Estimates, from a fitted model

Columns: ML-estimated formation enthalpy [eV/atom]; ML-estimated Debye characteristic temperature [K]; ML-estimated thermal conductivity [W m⁻¹ K⁻¹]; ML-estimated bulk modulus [GPa]; ML-estimated fusion temperature [kelvins]
Ce0.7Al1.3: -0.52 332 13.3 76 1709
KNiI3 (space group Pnma): -0.84 129 0.74 16 824
HgC4N6: 0.58 165 3.26 13 376
GeCu2Se4: -0.27 210 2.77 48 844
Mg24Hf5 (space group I-43m): 0.01 307 20.1 52 1012
EuPrO3 (space group Pnma): -3.58 371 3.29 130 2433
CeTl4AlO9: -1.80 304 2.15 140 1507
LaCsF4 (space group Pnma): -3.97 237 1.64 41 1150
Mg(YH4)2: -0.52 564 4.43 66 1154
RbGeS2: -0.94 182 1.21 19 914
sodium erbium fluoride: -4.00 360 4.20 76 1176
Zr3Ge2: -0.92 380 14.6 130 2519
Hf5Si3: -0.85 354 18.0 150 2824
Tb2TiO5: -3.72 441 3.69 140 2324
La3Ru: -0.26 146 1.07 39 1029
Pd6Ru (space group Cmcm): 0.05 303 42.3 200 1565
Tb5Sb3: -1.14 225 5.3 69 2295
Na4S4Ge: -1.18 277 1.40 27 1023
PPd: -0.49 295 17.7 140 1154
HfBi2: -0.33 189 11.3 79 1311
KSi2Br2Cl7: -1.50 147 0.67 9 331
SrH6SO7 (space group Cc): -1.59 348 1.06 37 680
Ag0.94Sb0.06: 0.01 208 92 100 1068
NaTbO2: -3.08 430 4.65 90 2174
RbAuI4: -0.63 97.8 0.438 12 605
Zr0.99Sc0.01O1.9901: -3.82 589 6.9 180 2820
CaSrF4: -4.24 420 4.36 73 1548
Fe(DyO2)2 (space group Pnma): -3.18 381 2.85 140 2134
MgCo2Ti: -0.24 514 32.4 150 1548
Hg3Te6Tm2: -0.78 139 0.62 34 1134
Co7.22Mo5.78: -0.05 414 13.3 240 1629
NdGaGeO5: -2.69 448 3.28 130 1779